Values estimated by a neural network for possibly hypothetical materials

[ML-r2SCAN meta-GGA] AlNiMg [Pnma]: best-axis ρλ = 8.7 ×10⁻¹⁶ Ω m²
[ML-r2SCAN meta-GGA] CrSc2C2 [C2/m]: reflectivity at 450 nm = 38.8 %
[ML-r²SCAN+rVV10] Rb3Mg2Cl7 [I4/mmm]: magnetization M = 0.000 μ_B/atom
[ML-r²SCAN+rVV10] amorphous 56.4HfO2-16Ta2O5-20.9SiO2-6.7Nb2O5 (mol%) (remark: a learned potential made the glass): ⟨CN_cation⟩ = 5.64
[ML-r2SCAN meta-GGA] Y11Al5O24 [P1]: largest longitudinal piezoelectric modulus d = 2.7 pC/N
[ML-r²SCAN+U] MnGd2O5 [P21/c]: theoretical minimum κ_L = 1.22 W/m·K
[ML-r²SCAN+rVV10] amorphous Hg59In41 oxide (remark: a learned potential made the glass): ⟨CN_cation⟩ = 4.95
[ML-r2SCAN meta-GGA] YHoZr2Ti2Ga4Pd4 [I4/mmm]: stiffness coefficient c12 = 99 GPa
[ML-r²SCAN and r²SCAN+rVV10] Sb6Te15As4 [P21]: ε_ionic = 26.3
[ML-r2SCAN meta-GGA] Ni2Y2Se [R-3m]: Debye temperature (Θ_D) = 299 K
[ML-r2SCAN meta-GGA] CuSc4S2 [Cmcm]: absorption cross section per unit volume of a small sphere in water from 700 to 1350 nm = 8.34 μm²/μm³
[ML-r²SCAN+rVV10] InAgSeS [I-42d]: stiffness coefficient c33 = 67 GPa